Machine-learning estimates, not calculations

| Formula | Space group | System | Theory | Remark | Result |
|---|---|---|---|---|---|
| zinc telluride (ZnTe) | #216 | migration of the N interstitial, zinc-blende, q=-2 | ML-r2SCAN meta-GGA | - | migration barrier 1.16 eV |
| β-Ga2O3 | C2/m | Cl on O's site next to Li on Ga's site | ML-HSE06 hybrid DFT | - | binding energy Eb (Cl(O)[+] + Li(Ga)[-] → (Cl(O)-Li(Ga))[0], energy cost of separating the pair) 1.39 eV |
| cubic Y2O3 | #206 | Na(Y)-H(i) associate | ML-HSE06 hybrid DFT | - | binding energy Eb (Na(Y)[2-] + H(i)[-] → (Na(Y)-H(i))[3-], energy cost of separating the pair) -0.53 eV |
| alpha-GaN | - | Y(Ga)-Ga(i) associate | ML-estimated HSE06 hybrid DFT | shallow levels aren't counted | (+/-) transition level above the valence band 3.1 eV |
| 4H-SiC | - | Te(C)-Va(C) associate | ML-predicted HSE06 hybrid DFT | shallow levels aren't counted | (+/0) donor level above the valence band 1.89 eV |
| β-Si3N4 | - | As(Si)-B(Si) associate | ML-estimated HSE06 hybrid DFT | shallow levels aren't counted | (2-/4-) transition level above the valence band 5.71 eV |
| wurtzite AlN | - | In(Al)-Na(Al) associate | surrogate HSE06 hybrid DFT | - | binding energy Eb (Fermi level at the conduction band minimum, energy cost of separating the pair) -0.07 eV |
| c-BN | - | Nb(B)-H(i) associate | ML-predicted HSE06 hybrid DFT | - | binding energy Eb (Nb(B)[0] + H(i)[+] → (Nb(B)-H(i))[+], energy cost of separating the pair) 2.52 eV |
| bixbyite In2O3 | #206 | Br(O)-Va(O) associate | estimated HSE06 hybrid DFT | - | binding energy Eb (Br(O)[+] + Va(O)[+] + e⁻ → (Br(O)-Va(O))[+], energy cost of separating the pair) 0.2 eV |
| wurtzite ZnO | - | Va(Zn)-Cr(i) associate | ML-predicted HSE06 hybrid DFT | - | binding energy Eb (Va(Zn)[2-] + Cr(i)[2+] → (Va(Zn)-Cr(i))[0], energy cost of separating the pair) 4.34 eV |
| monoclinic HfO2 | - | Si(Hf)-Ni(i) associate | surrogate HSE06 hybrid DFT | shallow levels aren't counted | (0/-) acceptor level below the conduction band 0.93 eV |
| alpha-Al2O3 | R-3c | Ga on Al's site next to Sn on Al's site | ML-estimated HSE06 hybrid DFT | - | binding energy Eb (Fermi level at the valence band maximum, energy cost of separating the pair) -0.13 eV |
| rock-salt MgO | - | Li(Mg)-Re(Mg) associate | ML-estimated HSE06 hybrid DFT | shallow levels aren't counted | (0/-) acceptor level above the valence band 5.29 eV |
| alpha-quartz SiO2 | - | Se(O)-Na(i) associate | surrogate HSE06 hybrid DFT | shallow levels aren't counted | (3+/+) transition level above the valence band 0.11 eV |
| molybdenum sulfide (MoS2) | #194 | migration of the Ca interstitial, bulk 2H, q=+2 | surrogate r2SCAN meta-GGA | - | migration barrier 1.42 eV |
| C | Fd-3m | S on C's site next to interstitial Cu | estimated HSE06 hybrid DFT | - | binding energy Eb (S(C)[0] + Cu(i)[-] → (S(C)-Cu(i))[-], energy cost of separating the pair) 2.56 eV |
| alpha-quartz GeO2 | #152 | S(O)-Y(Ge) associate | surrogate HSE06 hybrid DFT | - | binding energy Eb (S(O)[2+] + Y(Ge)[+] → (S(O)-Y(Ge))[3+], energy cost of separating the pair) 3.02 eV |
| monoclinic ZrO2 | #14 | Al(Zr)-Zr(i) associate | ML-HSE06 hybrid DFT | - | binding energy Eb (neutral pair from neutral constituents, energy cost of separating the pair) 4.84 eV |
| tetragonal SrTiO3 | #140 | Br(O)-Sc(Ti) associate | ML-estimated HSE06 hybrid DFT | shallow levels aren't counted | (3+/2+) triple donor level above the valence band 0.53 eV |
| anatase TiO2 | - | Ge(Ti)-La(Ti) associate | surrogate HSE06 hybrid DFT | shallow levels aren't counted | (2+/+) double donor level above the valence band 0.67 eV |
| Si2N2O | #36 | P(Si)-Fe(i) associate | ML-HSE06 hybrid DFT | - | binding energy Eb (Fermi level in the middle of the gap, energy cost of separating the pair) 0.33 eV |
| zircon-type HfSiO4 | - | Al(Hf)-Va(Hf) associate | ML-predicted HSE06 hybrid DFT | shallow levels aren't counted | (+/0) donor level above the valence band 0.86 eV |
| Ge-I | - | complex of a substitutional vanadium impurity and the vacancy | estimated HSE06 hybrid DFT | - | binding energy Eb (vanadium(Ge)[+] + Va(Ge)[-] → (vanadium(Ge)-Va(Ge))[0], energy cost of separating the pair) 1.29 eV |
| diamond cubic Si | #227 | Cl(i)-Ni(i) associate | estimated HSE06 hybrid DFT | - | binding energy Eb (Fermi level in the middle of the gap, energy cost of separating the pair) 0.27 eV |